Machine-learning estimates, not calculations

Formula & Symmetry & Case & Method & Result \\
\hline
θ-Al$_{2}$O$_{3}$ & - & F at the O position paired with Sn at the Al position & surrogate HSE06 & binding energy (positive if they attract) (F_O(+1) + Sn_Al(+1) → F_O–Sn_Al(+2)) -0.76 eV \\
HfO2 & Pca21 & Y on Hf's site next to interstitial F & ML-HSE06 & binding energy (positive if they attract) (Y_Hf(-1) + F_i(0) → Y_Hf–F_i(-1)) 0.37 eV \\
m-O$_{2}$Zr & - & Cu at the Zr position paired with a Ni interstitial defect & ML-HSE06 & binding energy (positive if they attract) (Fermi level at mid-gap) 1.91 eV \\
AsGa & - & Ta at the Ga position paired with a H interstitial defect & ML-HSE06 & binding energy (positive if they attract) (between neutral defects) 1.42 eV \\
3C-CSi & F$\bar{4}$3m & B at the C position paired with Cl at the C position & ML-estimated HSE06 & binding energy (positive if they attract) (B_C(-1) + Cl_C(+2) → B_C–Cl_C(+1)) 1.13 eV \\
wurtzite GaN & P63mc & Mg on Ga's site next to Mo on Ga's site & surrogate HSE06 & binding energy (positive if they attract) (Fermi level at mid-gap) 0.95 eV \\
InGaZnO4 & P2/m & B on In's site next to Zr on Zn's site, an ordered alloy & ML-HSE06 & binding energy (positive if they attract) (between neutral defects) 0.38 eV \\
zinc-blende Si$_{0.5}$Ge$_{0.5}$ & - & Be interstitial defect paired with a N interstitial defect, alloy in an ordered configuration & ML-predicted HSE06 & binding energy (positive if they attract) (between neutral defects) 1.3 eV \\